# Properties predicted by machine learning

compound, symmetry, method, modulus of rigidity [GPa]
monoclinic Ga2ZnAl3, Pm, ML-DFT-r2SCAN, 24.6
monoclinic PdRb5IBr5Cl, C2, ML-r2SCAN+rVV10, 5.7
hexagonal HfTa4P3, P63/mmc, ML-DFT-r2SCAN, 104
Cs2Cr2SCl3O16, P31c, ML-r2SCAN+U, 14.4